formula, method, interfacial energy [J m⁻²]
AlGaSb₂ (001)/TaAl₃ interface, ML-r²SCAN, 1.3
HfSi2 on GaAs(110), ML-r²SCAN, 0.7
InGaAs₂ (001)/Nb₃Au interface, ML-r²SCAN, 0.4
"Sc5Si3 on Si(001), with segregated F", ML-r²SCAN, -0.4